Task: estimate the ML-DFT (r2SCAN) result for hexagonal B6Nb2Ti (space group P6/mmm, No. 191).
Answer: lowest volume plasmon energy Ep 23.3 eV

Task: estimate the ML-DFT (r2SCAN) result for tetragonal MnPt4Zn5 (space group P4/mmm, No. 123).
Answer: lowest volume plasmon energy Ep 15.6 eV

Task: estimate the ML-DFT (r2SCAN) result for cubic AuBiCu4 (space group F-43m, No. 216).
Answer: lowest volume plasmon energy Ep 12.5 eV

Q: What does ML-DFT (r2SCAN) give for tetragonal Fe5InV (space group P4/mmm, No. 123)?
A: The lowest volume plasmon energy Ep is 13.6 eV.